Ba2SnSe2S2 in Ama2 / ML-GW (G₀W₀@r2SCAN) / estimated bandgap: 3.88 eV